Formula & Functional & Remark & Schottky barrier to the conduction band [eV] \\
\hline
P63/mmc C(0001) on I41/a BaAu2O4(110) & ML-r2SCAN+rVV10 with HSE06 band edges & this method failed a lab check & 1.47 \\
C2/c Pd5B2(100) on P63/mmc AgAlO2(11-20) & ML-r2SCAN+rVV10 with HSE06 band edges & this method failed a lab check & 1.08 \\
film of tetragonal WSi2(001) on X1-La2SiO5(010) & ML-r2SCAN+rVV10 with HSE06 band edges & this method failed a lab check & 2.28 \\
P63/mmc CuS(0001) on Cmc21 Ag2GeS3(010) & ML-r2SCAN+rVV10 with HSE06 band edges & this method failed a lab check & 0.54 \\
film of orthorhombic Pd7Se4(010) on tetragonal SnO2(101) & ML-r2SCAN+rVV10 with HSE06 band edges & this method failed a lab check & 0.19 \\
film of tetragonal TiAl3(112) on hexagonal ZnO(10-10) & ML-r2SCAN+rVV10 with HSE06 band edges & this method failed a lab check & -0.12 \\
film of bcc Na(111) on rhombohedral Sb2Te3(0001) & ML-r2SCAN+rVV10 with HSE06 band edges & this method failed a lab check & -0.44 \\
Fm-3m TiN(100) on Pnma BaSi2O5(100) & ML-r2SCAN+rVV10 with HSE06 band edges & this method failed a lab check & 1.79 \\
Cmcm CaAg(010) on Pa-3 MgSe2(100) & ML-r2SCAN+rVV10 with HSE06 band edges & this method failed a lab check & 1.00 \\
film of cubic ThN(100) on orthorhombic SrCO3(001), fit 4 & ML-r2SCAN+rVV10 with HSE06 band edges & this method failed a lab check & 0.56 \\
Pm-3n W(100) on R-3 Te4O9(0001) & ML-r2SCAN+rVV10 with HSE06 band edges & this method failed a lab check & 0.59 \\
film of orthorhombic Ir3Si4(100) on anti-Ruddlesden–Popper Ca4Bi2O(001) & ML-r2SCAN+rVV10 with HSE06 band edges & this method failed a lab check & 0.82 \\
film of α-W(100) on monoclinic Y2GeO5(20-1) & ML-r2SCAN+rVV10 with HSE06 band edges & this method failed a lab check & 1.34 \\
film of hexagonal Ti2GaC(0001) on fluorite ThO2(110) & ML-r2SCAN+rVV10 with HSE06 band edges & this method failed a lab check & 1.17 \\
film of B2 TiTc(100) on cubic PbS(100) & ML-r2SCAN+rVV10 with HSE06 band edges & this method failed a lab check & 0.02 \\
film of orthorhombic Ru5Si3(100) on orthorhombic Si2N2O(100) & ML-r2SCAN+rVV10 with HSE06 band edges & this method failed a lab check & 4.11 \\